Estimates, from a fitted model

Columns: ML-estimated formation enthalpy per atom [eV/atom]; ML-estimated volume per atom [Å³]; ML-estimated bulk modulus B [GPa]; ML-estimated Young's modulus E [GPa]; ML-estimated Debye characteristic temperature [K]
TiSbI$_7$ = -0.54 41.7 10.1 16 110
CoPd$_2$ = -0.04 13.71 182 180 333
TiGeO$_4$ = -2.6 10.06 215 260 675
GeW3 = 0.00 15.20 289 370 411
CrTeO5 = -1.5 12.13 79 150 468
BaBr$_6$ = -1.1 34.7 11.8 14 121
ZnMgSiO$_4$ = -2.8 11.31 124 140 559
AsI$_5$ = -0.06 41.5 9.0 13 101
Ba3As3BrO10 = -2.4 17.35 61 71 304
Pt$_2$Pr$_3$Na$_3$Cs$_{10}$Br$_{30}$ = -1.8 35.8 13.8 18 126
RbCdI3 = -1.1 39.9 14.9 18 115
BO2 = -2.0 12.29 15.8 35 374
MgH$_2$Br$_2$O = -1.5 17.50 20.9 32 241
Bi$_3$Er$_5$ = -0.8 28.0 65 80 186
Al$_{11}$Ca$_3$ = -0.25 21.0 61 60 366
Zr$_{0.744}$Nb$_{0.186}$Se$_2$ = -1.3 24.1 39.7 54 214
YBrO = -3.3 20.2 42.9 66 261
Nd$_3$B$_2$ = -0.29 22.7 55 66 224
In$_4$Y$_9$ (space group I4/m) = -0.49 28.6 56 74 232
Hg$_2$Ga$_3$Cs$_5$Cl$_{18}$ = -1.7 31.9 12.3 15 127
Sr3N2 = -0.70 22.8 61 69 292
CrC$_6$S$_6$ = 0.24 22.0 13.6 18 220
Tm$_2$P = -1.2 23.2 82 120 274
Nb2Fe3Si = -0.38 13.19 226 290 476
Fe$_2$SO$_4$ = -1.5 12.40 69 90 405
BiGa$_3$Se$_6$ (space group Cmmm) = -0.61 26.1 32.7 47 199
Rb$_2$H$_2$SO$_5$ = -1.8 15.04 25.0 26 245
PrO6 = -1.2 14.87 29.2 39 250
Ge7Ni3 = -0.19 15.20 124 140 341
Cs$_6$PS$_5$I = -1.3 38.5 15.0 16 123
RbPCl6 = -1.1 27.8 10.3 13 160
Dy2Ru2O7 (space group Fd-3m) = -2.5 11.91 199 220 469